Machine-learning estimates, not calculations

Formula & Symmetry & Case & Functional & Remark & Result \\
\hline
HfZrO4 & Pc & V_O defect with Fe occupying one Hf site as its nearest neighbour, an ordered alloy & ML-estimated HSE06 & shallow levels aren't counted & transition level for +3/+2 relative to the VBM 0.42 eV \\
rutile GeO2 & P42/mnm & Ta on Ge's site next to a vacancy of Ge & ML-HSE06 & shallow levels aren't counted & -2/-3 ionization level above the VBM 1.78 eV \\
4H-SiC & P63mc & interstitial K beside Sc in place of one Si atom & ML-estimated HSE06 & shallow levels aren't counted & energy of the +1/0 transition above the valence band top 0.15 eV \\
rock-salt MgO & - & Na_Mg-Cu_i pair & estimated HSE06 & shallow levels aren't counted & ε(+1/0) referenced to the valence band edge 2.9 eV \\